Estimates from a network trained on simulations for known or invented materials (not first-principles results)

| Compound | Space group | System | Method | Remark | Result |
|---|---|---|---|---|---|
| Ca7ZrN6 | Ibam | Na_Ca center | ML-HSE06 hybrid DFT | further charges may be stable | (0/−1) CTL above the VBM 0.42 eV |
| amorphous boron sodium oxide (B0.71Na0.29O1.21) | - | - | ML-r2SCAN meta-GGA | a learned potential made the glass | ε_s 5.20 |
| Cu (001)–Ti-terminated Ti2AlN (0001) interface | - | - | ML-r²SCAN+rVV10 | this method failed a lab check | work of separation 4.44 J/m^2 |
| La14ReGeF24 | P-4m2 | - | ML-HSE06 hybrid DFT | - | estimated band gap E_g 0.08 eV |
| arsenic | R-3m | Sn at infinite dilution | ML-r²SCAN+rVV10 | - | enthalpy of dissolution of the solute from its elemental form 0.26 eV |
| AlV4P | Fm-3m | (110) slab | ML-r2SCAN meta-GGA | - | electron work function 3.98 eV |
| Mn4Fe8Ru2Si4Bi5 | Cmmm | - | ML-r2SCAN meta-GGA | - | estimated band gap E_g 0.00 eV |
| K2ZrSi3O9 | P63/m | Nb on Zr's site | ML-r²SCAN with HSE06 band edges | further charges may be stable | (+1/0) CTL above the VBM 4.29 eV |
| a-Ge-Te-As-P (23 at.% Te, 22 at.% As and 12 at.% P, balance Ge) | - | - | ML-r²SCAN with HSE06's shift | a learned potential made the glass; this method failed a lab check | estimated optical band gap E_g from the Tauc plot 0.35 eV |
| LaCu2Al2 | I4/mmm | (101) surface | ML-r2SCAN meta-GGA | - | adsorption energy E_ads of Cl at the r2SCAN level -2.55 eV |
| Sr2Mn3Si4NiIr8 | P4_2/mnm | - | ML-r2SCAN meta-GGA | - | formation energy from the elements -0.69 eV atom⁻¹ |
| SiGe (Ge content 65.625%)/SiSn (Sn content 6.25%) heterojunction on Ge(110) | - | - | ML-HSE06 + SOC | this method failed a lab check | valence band offset E_v(Si0.34375Ge0.65625) − E_v(Si0.9375Sn0.0625) 0.26 eV |